Estimated by a model fitted to DFT

crystal; method; interfacial work of separation [J/m2]
Fm-3m Au(100) on Fd-3m LiZn(100); estimated r2SCAN+rVV10; 2.45
HgF2(110)/Si3Ge(112) [diamond structure (110)]; estimated r2SCAN+rVV10; 3.36